triclinic SbB2O2F5 in P-1, No. 2, for T = 300 K | ML-r2SCAN meta-GGA | kL (no isotope scattering): 1.0 W/mK
amorphous SiO2/HfO2 stack with an oxide layer whose cations are 50% aluminum and 50% titanium | ML-r2SCAN meta-GGA (remark: a learned potential made the glass; this method failed a lab check; the HfO2 is largely crystalline) | threshold voltage shift: 0.08 V
YNiPt2 in I4mm | ML-DFT (PBEsol) | G: 66 GPa
MgMo3S4 in P-1, (001) surface | ML-r2SCAN+rVV10 | surface energy per unit area: 0.7 J m-2
amorphous Lu2O3-doped SiO2 (4.2 mol% Lu2O3) | ML-r2SCAN with HSE06's shift (remark: a learned potential made the glass; this method failed a lab check) | predicted Tauc optical gap: 7.0 eV
Cu(Re) alloy at 500 K | ML-r2SCAN meta-GGA | Gibbs free energy of grain boundary segregation: -0.3 eV
β-Al0.25Ga1.75O3/β-Al0.75In1.25O3 heterostructure on β-Ga2O3(001) | an ML model of a dielectric-dependent hybrid+SOC (remark: this method failed a lab check) | valence band lineup (β-Al0.25Ga1.75O3 measured from β-Al0.75In1.25O3): -0.3 eV
amorphous Al2O3-HfO2-Bi2O3-TiO2 (molar ratio 27.4:43.8:9.6:19.2) | ML-r2SCAN meta-GGA (remark: a learned potential made the glass) | static dielectric constant ε0: 17
amorphous SnO2-ZnO-Al2O3-Y2O3 (molar ratio 71.4:18.7:6:3.8) | ML-r2SCAN+rVV10 (remark: a learned potential made the glass) | mass density (ρ): 6.1 g cm⁻³
cubic ZrTaC2 (100) surface in Fd-3m, No. 227 | ML-r2SCAN meta-GGA | work function φ: 3.4 eV
MoB(001) on a KDyS2(0001) substrate | ML-r2SCAN+rVV10 with HSE06 band edges (remark: this method failed a lab check; 4f levels left out) | Schottky barrier to the conduction band: 2.9 eV
monoclinic Ga2O3 in C2/m, No. 12, Ag on the Ga site (Ag_{Ga}), at the chemical potential limit most favorable to the defect | ML-r2SCAN with HSE06 band edges (remark: further charges may be stable) | defect formation energy E^f for a mid-gap Fermi level: 2.8 eV
monoclinic Li3Ti4PdPt3Ni3Sb in Cm, No. 8 | ML-HSE06, on the structure from r2SCAN+rVV10 | ε∞ (HSE06): 19
Cr15Mo5W44 in Pm | ML-r2SCAN meta-GGA | bulk modulus B0: 297 GPa
cubic Sr4HfP4 in P-43n, No. 218, Li on the Sr site (Li_{Sr}) | ML-r2SCAN+rVV10 with HSE06 band edges (remark: further charges may be stable) | ε(0/1−) − Ev: 0.3 eV
Al0.8125Ga0.1875N/In0.125Al0.875N heterostructure on Al0.125Ga0.875N(0001) | ML-HSE06+SOC (remark: this method failed a lab check) | conduction band lineup (In0.125Al0.875N measured from Al0.8125Ga0.1875N): -0.4 eV